Estimates, from a fitted model

Columns: ML-estimated Debye temperature [K]; ML-estimated thermal conductivity [W/(cm K)]; ML-estimated mean atomic volume [Å³]; ML-estimated bulk modulus [GPa]; ML-estimated Young modulus [GPa]
LaPt2PSi | 279 0.160 17.99 153 159
BaGeN2 | 344 0.059 16.29 102 112
YNb6S8 | 355 0.0348 18.35 119 149
Tb3NdB7 | 534 0.232 13.24 143 258
B2DyNNi2 | 451 0.234 10.67 201 236
TaNi8 | 410 0.405 11.49 212 246
K2EuBi2S6 | 193 0.0087 27.5 33.3 42.4
YPt2B2N | 352 0.134 12.61 225 239